Formula, Symmetry, Method, σ_abs/V for a small spherical nanoparticle in water at λ = 400–700 nm [μm²/μm³]
La3IrGa3Ge2, P4mm, ML-DFT-r2SCAN, 11
LaRhBaAl, R3m, ML-DFT-r2SCAN, 25
IrV2O7, C2, ML-r²SCAN+rVV10, 10
CaRuIn2, P4/mmm, ML-DFT-r2SCAN, 18
Sc6PdTe2, P-62m, ML-DFT-r2SCAN, 20
V3TlB8, I4/m, ML-DFT-r2SCAN, 14
YMgAgZn, F-43m, ML-DFT-r2SCAN, 23
NiIn4Al2, Immm, ML-DFT-r2SCAN, 8.3
Sr3Pd, Pm-3m, ML-DFT-r2SCAN, 49
La2Sn4In5, Immm, ML-DFT-r2SCAN, 12
V3Fe3Te8S4, P-1, ML-r²SCAN+rVV10, 14
Sr3Pd4Ir4, I-43m, ML-DFT-r2SCAN, 18
BaNi2, Imma, ML-DFT-r2SCAN, 17
Hf4Ti8B9N3, P41212, ML-DFT-r2SCAN, 14
VTa3Ni4, I4/mmm, ML-DFT-r2SCAN, 12
La16Sb6AsSe7S2, R-3m, ML-r²SCAN+rVV10, 12